Estimates from a network trained on simulations for known or invented materials (not first-principles results)

Task: estimate the ML-r2SCAN+rVV10 with HSE06 band edges result for an Yb(100) contact to RbCaF₃(100) (remark: this method failed a lab check).
Answer: electron barrier height 0.7 eV

Task: estimate the ML-r2SCAN with HSE06's shift result for amorphous Fe81Mg19 oxide (remark: a learned potential made the glass; this method failed a lab check).
Answer: predicted optical band gap (Tauc) 3.8 eV

Q: What does ML-r²SCAN give for a neutral vacancy on the Mg sublattice (VMg) in La2 Mg12 Pt7 in P-6 (Mg-rich growth conditions)?
A: The E_form is 1.5 eV.

Q: What does ML-r2SCAN with HSE06 band edges give for the CdTe(110)–YSn₃ interface (remark: this method failed a lab check)?
A: The electron barrier height is 0.1 eV.

Task: estimate the ML-r²SCAN result for paired Ag-on-Ba and Ba-on-Ag antisites in Ag3 Ba4 Ga1 in Pmm2 (charge: 0).
Answer: close anti-site pair energy 1.8 eV

Task: estimate the ML-r²SCAN result for Ba1 Li3 Mn1 N3 in R-3 (remark: without LO-TO splitting).
Answer: highest optical phonon frequency at Γ 774 1/cm

Q: What does ML-HSE06 + SOC give for In0.5Al0.5As0.375Sb0.625/In0.25Ga0.75As on In0.375Al0.625Sb(001) (remark: this method failed a lab check)?
A: The CBO (In₀.₂₅Ga₀.₇₅As relative to In₀.₅Al₀.₅As₀.₃₇₅Sb₀.₆₂₅) is -0.9 eV.

Task: estimate the ML-r2SCAN and r2SCAN+rVV10 result for RbTbS2 in R-3m.
Answer: static dielectric constant κ 11